# Properties predicted by machine learning for possibly hypothetical materials (not simulated directly)

Compound, Symmetry, Functional, Static dielectric constant
Ba3 In3 O14 Pa1 Se2, P321, ML-r²SCAN+U and HSE06, 14.4
Cs6 Hg1 Se4, P6_3mc, ML-r²SCAN and r²SCAN+rVV10, 8.1
Y3B2MoO9, P-1, "ML-r²SCAN+U+rVV10, with HSE06's ε∞", 11.9
Ag2 Ba1 O4, P2_1/m, "ML-r²SCAN+U, with HSE06's ε∞", 11.0
La1 N2 Nb1 O4 Sr1 Zr1, Pc, ML-HSE06, 64.3
Cu2Tl2O5, Pna21, ML-r²SCAN and HSE06, 14.9
Cs3 F3 H12 N4, I-43d, ML-r2SCAN, 6.49
Al2 Cu2 O1 Se3, C2, ML-r²SCAN and r²SCAN+rVV10, 9.1
NiPd3O6, Cmmm, ML-PBEsol+U, 18.8
K3Sc(BS3)2, P-3m1, ML-r²SCAN0, 7.9
Al1 Cu2 Ga1 Se4, I-42m, ML-r²SCAN and r²SCAN+rVV10, 10.4
BaCa5Se6, Pmn21, ML-r²SCAN and r²SCAN+rVV10, 11.9
ThSn2O6, C2/c, ML-HSE06, 14.2
N7 P4 Rb1, Pnma, ML-r2SCAN, 8.3
Ga15 O16, P1, "ML-r²SCAN+U, with HSE06's ε∞", 10.8
O24 Ti7 V9, Imm2, ML-r²SCAN+U and HSE06, 18.0
Cu1 Ga1 Mg2 S4, I-42m, ML-r2SCAN, 7.6
Fe1 O6 Pa1 W1, Pc, ML-r²SCAN+U and HSE06, 27.7
Mg1 Mn1 S2, R3m, ML-r2SCAN, 7.2
Cu1 Gd2 O14 S2 Te2, P-1, ML-r²SCAN+U and HSE06, 9.5
LiGaSiF6, P312, ML-PBEsol+U, 13.7
F6 In1 Mn1 Mo1, P-31c, ML-r²SCAN+U and HSE06, 11.8
MnGeBO5, Pnnm, ML-r2SCAN, 8.8
Ge1 Li1 Sc1 Te4, I-4, ML-r²SCAN and r²SCAN+rVV10, 11.6